At the ML-r2SCAN+rVV10 level, a Ca2ZrSiN4(01-18) slab (R-3m, rhombohedral) shows an ionization potential of 3.33 eV.
At the ML-r2SCAN+rVV10 level, a VAs3O7(-1 1 1) slab (P-1, triclinic) shows an ionization potential of 6.31 eV.